Calculated results with some random noise added

o-hafnium(IV) oxide (Pca21), C substituting for O complexed with La substituting for Hf (CO–LaHf) by approximate HSE06 (remark: the host may rearrange around C_O–La_Hf(+5); C_O–La_Hf(+5) may not be converged) => E(+5/+1) - E_VBM 2.76 eV
4H-carborundum, P substituting for Si complexed with S substituting for C (PSi–SC) by approximate HSE06 => binding energy of the complex (isolated defects minus complex) for (P_Si–S_C)^• from P_Si^• + S_C^× 1.52 eV